Estimates from a network trained on simulations for materials that may not exist.

At the ML-HSE06+SOC level, the InSb/Al0.625In0.375As heterojunction on a (001) InP substrate (remark: this method failed a lab check) shows an electron barrier from the first layer into the second of 0.30 eV.